* BeSi3As2 (P-4m2, No. 115): ML-r²SCAN electron polaron coupling constant α 0.04